Approximate values from a learned model for possibly hypothetical materials

ML-r²SCAN predicts that Ti3Pd3Ge2Si in P-62m, hexagonal has a ħω_p of 1.81 eV.

ML-r2SCAN+rVV10 with HSE06 band edges gives Mg2Si(111) on top of InSiTe3(0001) a VBO (Mg2Si − InSiTe3) of 0.61 eV.